ML-r2SCAN predicts that the (001) surface of Rb4C9S9 (P-1) (from the bulk band edges) has an ionization energy of 4.6 eV. ML-r2SCAN predicts that a neutral Ag vacancy in AgHgGaS3 (Cm) (Ag-rich) has a formation energy of 0.7 eV. ML-r2SCAN+rVV10 gives melt-quenched amorphous P–Te–S (17 at.% P, 48 at.% Te and 35 at.% S) (remark: a learned potential made the glass) a Young's modulus of 17 GPa. ML-r2SCAN with hybrid band edges predicts that the a-ZnO0.73N0.18/ML molybdenum disulfide interface (remark: a learned potential made the glass; this method failed a lab check) has an electron barrier of 0.4 eV.